Machine-learning estimates, not calculations

With estimated HSE06 hybrid DFT, we obtain for Hf on In's site next to interstitial Li in bixbyite In2O3 in Ia-3 an E$_{b}$ (> 0 is attractive) for Fermi level at the host's own trapped hole's level of -0.34 eV.
Calculations on O on S's site next to interstitial vanadium (V, which isn't a vacancy) in zinc-blende ZnS in F-43m with surrogate HSE06 hybrid DFT yield an E$_{b}$ (> 0 is attractive) for (O$_\text{S}$–vanadium$_\text{i}$)$^{0}$ formed from O$_\text{S}^{0}$ + vanadium$_\text{i}^{0}$ of 0.55 eV.
Calculations on the N-La pair (N$_\text{O}$–La$_\text{Ti}$) in anatase TiO$_{2}$ with ML-predicted HSE06 hybrid DFT yield an E$_{b}$ (> 0 is attractive) for Fermi level at the host's own trapped hole's level of -0.07 eV.
With ML-predicted HSE06 hybrid DFT, we obtain for the Cu-Al pair (Cu$_\text{i}$–Al$_\text{Ti}$) in antiferrodistortive TiSrO$_{3}$ an E$_{b}$ (> 0 is attractive) for (Al$_\text{Ti}$–Cu$_\text{i}$)$^{0}$ formed from Al$_\text{Ti}^{1-}$ + Cu$_\text{i}^{1+}$ of 0.18 eV.
Calculations on the Ge-Ca pair (Ge$_\text{Si}$–Ca$_\text{Si}$) in alpha-quartz SiO$_{2}$ in P3$_{2}$21 with surrogate HSE06 hybrid DFT yield an E$_{b}$ (> 0 is attractive) for (Ca$_\text{Si}$–Ge$_\text{Si}$)$^{2+}$ formed from Ca$_\text{Si}^{2+}$ + Ge$_\text{Si}^{0}$ of 0.32 eV.
Calculations on the Sb-Ca pair (Sb$_\text{Mo}$–Ca$_\text{Mo}$) in molybdenite (MoS$_{2}$) in P6$_{3}$/mmc with estimated HSE06 hybrid DFT yield an E$_{b}$ (> 0 is attractive) for (Ca$_\text{Mo}$–Sb$_\text{Mo}$)$^{2-}$ formed from Ca$_\text{Mo}^{1-}$ + Sb$_\text{Mo}^{1-}$ of -0.12 eV.
With ML-HSE06 hybrid DFT, we obtain for the Se-Mo pair (Se$_\text{P}$–Mo$_\text{Ga}$) in cubic GaP an E$_{b}$ (> 0 is attractive) for Fermi level in the middle of the gap of 0.26 eV.
With ML-HSE06 hybrid DFT, we obtain for the F-As pair (F$_\text{O}$–As$_\text{O}$) in baddeleyite-type HfO$_{2}$ an E$_{b}$ (> 0 is attractive) for neutral defects of 3.71 eV.
With ML-estimated HSE06 hybrid DFT, we obtain for the S-Al pair (S$_\text{As}$–Al$_\text{Ga}$) in CuAu-I ordered In$_{0.5}$Ga$_{0.5}$As (an ordered alloy) an E$_{b}$ (> 0 is attractive) for (Al$_\text{Ga}$–S$_\text{As}$)$^{1+}$ formed from Al$_\text{Ga}^{0}$ + S$_\text{As}^{1+}$ of 0.07 eV.
Calculations on the vacancy-Re pair (Va$_\text{W}$–Re$_\text{W}$) in 2H-WS$_{2}$ in P6$_{3}$/mmc with estimated HSE06 hybrid DFT yield an E$_{b}$ (> 0 is attractive) for (Re$_\text{W}$–Va$_\text{W}$)$^{1-}$ formed from Re$_\text{W}^{1+}$ + Va$_\text{W}^{2-}$ of 1.18 eV.
Calculations on the In-In pair (In$_\text{Al}$–In$_\text{Al}$) in alpha-Al$_{2}$O$_{3}$ with estimated HSE06 hybrid DFT yield an E$_{b}$ (> 0 is attractive) for neutral defects of 0.02 eV.
Calculations on the Co-N pair (Co$_\text{i}$–N$_\text{Si}$) in c-Si with ML-estimated HSE06 hybrid DFT yield an E$_{b}$ (> 0 is attractive) for (N$_\text{Si}$–Co$_\text{i}$)$^{0}$ formed from N$_\text{Si}^{1-}$ + Co$_\text{i}^{1+}$ of 1.57 eV.